Properties predicted by machine learning for materials that may not exist (not simulated directly).

Within ML-r2SCAN with HSE06 band edges, the point defect Si_{Ti} in monoclinic Ag2Ti4O9 (C2/m, #12) (remark: further charges may be stable) is found to have a transition level above valence band (+1/0) of 0.5 eV.
The point defect Cl_{O} in trigonal BaPdTeO6 (P312, #149) was studied in ML-DD-RSH-CAM (remark: further charges may be stable), where its transition level above valence band (+1/0) equals 2.5 eV.